Estimated by a model fitted to DFT

{"formula": "Pnma SrNbO3(100)/I4/mcm CuAl2(101) interface", "xc": "ML-r2SCAN+rVV10", "work of separation W_sep [J/m2]": 1.85}